Machine-learning estimates for known or invented materials (not calculations)

[ML-r2SCAN+U] tetragonal MoO(SO4) in P4/n, tetragonal: estimated electronic band gap = 1.75 eV
[ML-r2SCAN] triclinic WMo2N6 in P1, triclinic: estimated electronic band gap = 0.24 eV
[ML-r2SCAN] KBaCd3In3Au4 in P-4m2: estimated electronic band gap = 0.00 eV
[ML-r2SCAN] hexagonal MoReRu6 in P-6m2, hexagonal: estimated electronic band gap = 0.00 eV